These calculated values have been blurred a little, so none is exact.

The approximate r²SCAN number for the migration barrier (in all three dimensions) of vacancy-mediated hafnium diffusion on the yttrium sublattice in yttrium oxide (Y<sub>2</sub>O<sub>3</sub>) (Ia-3, bixbyite, 2- charge state) is about 3.43 eV.
The approximate r²SCAN value of the migration barrier (in all three dimensions) for Zr<sub>i</sub> migration in indium phosphide (InP) (F-43m, zinc-blende, 4+ charge state) is about 2.3 eV.
The approximate r²SCAN migration barrier (within the (0 0 1) plane) for Ru<sub>i</sub> migration in lanthanum oxide (La<sub>2</sub>O<sub>3</sub>) (P-3m1, hexagonal, 1+ charge state, unpaired electrons: 1) is about 2.1 eV.
Note that the approximate r²SCAN migration barrier (along [0 1 0]) for vacancy-mediated chromium diffusion on the nickel sublattice in nickel silicide (NiSi) (Pnma, orthorhombic) is 2.2 eV.
For vacancy-mediated chlorine diffusion on the oxygen sublattice in yttrium oxide (Y<sub>2</sub>O<sub>3</sub>) (Ia-3, bixbyite, 3+ charge state), the migration barrier (in all three dimensions) at the approximate HSE level of theory is about 1.3 eV.
Using approximate r²SCAN, we find that the migration barrier (in all three dimensions) for Cu<sub>i</sub> migration in yttrium aluminum oxide (Y<sub>3</sub>Al<sub>5</sub>O<sub>12</sub>) (Ia-3d, garnet, 1+ charge state) is 0.7 eV.
